ML-r2SCAN+rVV10 gives tetragonal Ac5 Ba1 Sb2 Te4 [P4/mmm] a mean sound speed of 2.12 km/s. ML-r2SCAN+rVV10 predicts that monoclinic Mn1 Mo2 S2 Se4 [Cc] has a mean sound speed of 2.52 km/s. ML-r²SCAN predicts that trigonal Ge2 Pd5 Th1 W2 [P3m1] has a mean sound speed of 2.38 km/s. ML-r²SCAN gives orthorhombic Ca1 Cu1 Si2 Sn1 Sr1 [Fmmm] a mean sound speed of 3.55 km/s. ML-r²SCAN gives hexagonal B6 Mg2 W1 [P6/mmm] a mean sound speed of 6.32 km/s. ML-r²SCAN gives rhombohedral Mn1 N1 Ti2 [R3m] a mean sound speed of 4.79 km/s. ML-r²SCAN gives Ti4CdC2Se [P-6m2] a mean sound speed of 4.36 km/s. ML-r²SCAN predicts that monoclinic Mg5 O6 Y1 [P2/m] has a mean sound speed of 5.33 km/s. ML-r2SCAN+rVV10 gives monoclinic Cu1 Ge6 H12 O8 Zr2 [P2₁/m] a mean sound speed of 2.23 km/s. ML-r2SCAN+U gives AcLuWO6 [P-31c] a mean sound speed of 2.79 km/s. ML-r2SCAN+U predicts that monoclinic Ba1 O8 Sm1 V2 [C2] has a mean sound speed of 2.51 km/s. ML-r2SCAN+U predicts that monoclinic Ca1 O3 Zn1 [P2₁/c] has a mean sound speed of 3.55 km/s. ML-r²SCAN gives La4MnReSn5 [Fm-3m] a mean sound speed of 2.42 km/s. ML-r²SCAN predicts that tetragonal In1 Ir2 Sb1 Ta2 [I4̄2d] has a mean sound speed of 2.71 km/s. ML-r²SCAN gives tetragonal La1 Ni2 Si1 Sn1 [P4/nmm] a mean sound speed of 2.99 km/s. ML-r²SCAN predicts that rhombohedral As1 O12 P3 Zr1 [R3c] has a mean sound speed of 3.90 km/s.